Surrogate-model predictions

Formula; Functional; Work of separation [J/m²]
BeS(100) [F-43m] covered by MgTe2(100) [Pa-3]; estimated r²SCAN+rVV10; 0.85
PbS(100) [Fm-3m] covered by InP(110) [F-43m]; estimated r²SCAN+rVV10; 0.4
P63/mmc TaS2(0001) on Pm-3m ScPt3(110); estimated r²SCAN+rVV10; 2.07
TbN(100) [Fm-3m] covered by Zn2SnO4(001) [Imma] [spinel (100)]; estimated r²SCAN+rVV10; 1.81
R-3m RbErO2(0001) on P63/mmc LiNbO2(0001); estimated r²SCAN+rVV10; 0.69
Sm(0001) [P63/mmc] covered by Ti8C5(01-12) [R-3m]; estimated r²SCAN+rVV10; 2.57
Bi2Se3(0001) [R-3m] covered by Li2Se(111) [Fm-3m]; estimated r²SCAN+rVV10; 0.37
I4/mmm ZrAl3(001) on Fm-3m ErSb(100); estimated r²SCAN+rVV10; 1.48